| Compound | Space group | Method | Remark | Result |
|---|---|---|---|---|
| Al(111)–YB₆(111) (calcium hexaboride structure) interface | - | ML-r²SCAN+rVV10 | this method failed a lab check | work of separation 1.49 J/m² |
| cubic Cd₃IrPd₂SnTe | P2₁3, no. 198 | ML-DFT (r2SCAN) | - | phonon-limited resistivity at 300 K 37.3 μΩ cm |